# Output of a DFT surrogate for possibly hypothetical materials (not simulated directly)

Be1 Ge1 La2 O6 [C2]
functional: ML-DFT-r2SCAN
highest LO phonon frequency at Γ: 905 cm^-1

Cd1 Cs1 S3 Sm1 [Cmcm]
functional: ML-r2SCAN+rVV10
highest LO phonon frequency at Γ: 316 cm^-1

Er2 K2 Li1 Rh1 S6 [C2/c]
functional: ML-DFT-r2SCAN
highest LO phonon frequency at Γ: 344 cm^-1

La3 Lu1 S7 Zn1 [P6$_3$]
functional: ML-DFT-r2SCAN
highest LO phonon frequency at Γ: 363 cm^-1